Surrogate-model predictions (not first-principles results):

[ML-DFT (r2SCAN)] Nb3O7Cl in Cmm2, (100) slab: surface energy = 0.33 J/m2
[ML-DFT (r2SCAN)] Ba6MgAl in I4/mmm, (112) slab: adsorption energy of S by r2SCAN = -3.26 eV
[ML-DFT (r2SCAN)] La3Sn4 in Immm, (112) slab: surface energy = 0.69 J/m2
[ML-r2SCAN on a learned potential's paths] BeGaAsTe in R3m, interstitial Be diffusion, ion charge: 3, path: the easiest: migration barrier = 0.46 eV
[ML-r2SCAN+rVV10] Zr3Te(100)/Ba4Sb2O(001) interface (remark: this method failed a lab check): work of separation = 1.13 J/m²
[ML-DFT (r2SCAN)] SrMo2TeO9 in P21: electron effective mass = 5.3 m_e
[ML-DFT (r2SCAN)] Tl3Co on amorphous Al2O3 (remark: a learned potential made the glass): unrelaxed work of separation = 0.31 J/m²
[ML-r2SCAN with HSE06 band edges] NbO on InAs(001) (remark: this method failed a lab check): electron barrier = -0.38 eV
[ML-r2SCANh] TiGeO3 in R-3 (remark: without LO-TO splitting): highest zone-center phonon = 724 cm-1
[ML-DFT (r2SCAN)] Si3P2O9 in I-43m: electronic permittivity by r2SCAN = 2.30
[ML-HSE06 + spin-orbit coupling] cadmium telluride/Zn0.0625Cd0.5625Mg0.375Te heterojunction on In0.5625Ga0.4375Sb(110) (remark: this method failed a lab check): hole barrier from the first layer into the second = 0.31 eV
[ML-DFT (r2SCAN)] Ru2IrGa3 in P4/mmm: formation energy = -0.38 eV/atom
[ML-hybrid DFT (HSE06)] aluminum molybdate in P-4: predicted band gap = 5.16 eV
[ML-r2SCAN+rVV10 with HSE06 band edges] Au(111) on LiGaO2(010) (β-NaFeO2 structure): electron barrier = 2.28 eV
[ML-DFT (r2SCAN)] Y14TaGe28Mo23 in I222: predicted band gap = 0.00 eV
[ML-r2SCAN+rVV10 with HSE06 band edges] molybdenum disilicide (001)/ferric oxide (10-11) (remark: this method failed a lab check): electron barrier = 1.09 eV
[ML-DFT (r2SCAN)] Rh2P on Si(111): interface energy = 0.04 J/m²
[ML-r2SCAN with HSE06 band edges] Ca2HfS4 in Pbam, Nb at the Hf position (NbHf) (remark: further charges may be stable): transition level above valence band (+1/0) = 1.37 eV
[ML-r2SCAN+U] LiCuO2 in Fd-3m (remark: without LO-TO splitting): highest zone-center phonon = 570 cm-1
[ML-DFT (r2SCAN)] crystalline Ir3NbC4/amorphous alumina interface, with 2 O/nm² at the interface (remark: a learned potential made the glass): unrelaxed work of separation = 2.32 J/m²
[ML-HSE06 + spin-orbit coupling] magnesium sulfide/InGaAs (31.25% In) heterojunction on InP(001) (remark: this method failed a lab check): hole barrier from the first layer into the second = -2.20 eV
[ML-DFT (r2SCAN)] Ba3BiSn3 in C2/m, (20-1) slab: work function = 2.24 eV
[ML-DFT (r2SCAN)] TaNO in R-3m, (0001) slab: ionization potential = 7.62 eV
[ML-r2SCAN with HSE06 band edges] aluminum nitride (10-10) with a RuGa overlayer (remark: this method failed a lab check): electron barrier = 2.88 eV
[ML-DFT (r2SCAN)] SrNiGe in Pnma, neutral vacant Sr site (VSr), Sr-rich growth conditions: formation energy = 2.58 eV
[ML-DFT (r2SCAN)] Ba2InAlO5 in Cmc21 (remark: without LO-TO splitting): highest zone-center phonon = 759 cm-1
[ML-r2SCAN+rVV10] magnesium(0001)/tungsten carbide (11-20) interface (remark: this method failed a lab check): work of separation = 2.74 J/m²
[ML-DFT (r2SCAN)] Fr2RaP2O6 in R-3m, (11-20) slab: ionization potential = 4.76 eV
[ML-DFT (r2SCAN)] BaPrHO2 in P3221: hole mass = 2.57 m_e
[ML-DFT (r2SCAN)] a-Te0.61Zn0.39O1.61 (remark: a learned potential made the glass): static dielectric constant = 17.1
[ML-r2SCAN+rVV10 with HSE06 band edges] Pmmn TaNi3(010) on I4/mmm Ba2PbO4(112) (remark: this method failed a lab check): electron barrier = -0.29 eV
[ML-r2SCAN+rVV10 with HSE06 band edges] Fe3RuS8 in P2/m, N at the S position (NS) (remark: further charges may be stable): transition level above valence band (+1/0) = 0.52 eV